Estimates, from a fitted model

Columns: ML-estimated Debye characteristic temperature [K]; ML-estimated Young modulus [GPa]; ML-estimated highest phonon frequency [cm⁻¹]
Ca0.05La0.95Ga2Cu0.97 310 110 228
SrAsAu 230 90 161
NaVH3NbP2O10 (C2/c) 460 90 2308
HfAs2Co 330 190 269
Co6SnS6 390 140 394
TaTi2 200 73 274
KCo2As1.9Pt0.1 250 72 311
SmAsSe 280 110 223
Ti3Al0.17Ga0.83 440 150 321
Lu2MnC4 (Ibam) 410 210 1100
CaAs12Os4 350 180 306
Ta2V2.8Si1.2 390 260 403
Ce3Co4Ge13 320 150 293
Rh17Se15 310 140 247
Ti0.78Zr0.22 310 100 231
Zr0.1Pt0.9 260 230 193
Al0.9494Sn0.0606Co0.495Ni0.495 510 210 389
BaSnGe 220 58 203
Ga0.0606Al0.9494Co0.495Ni0.495 530 220 383
Ba5Fe6S4O26 350 79 1195
GdZn4Co3O12 510 200 675
NaAlS2 (Pna21) 320 38 487
Ba2Li2Lu2V6O21 350 80 982
Ru0.9Co1.1 480 320 257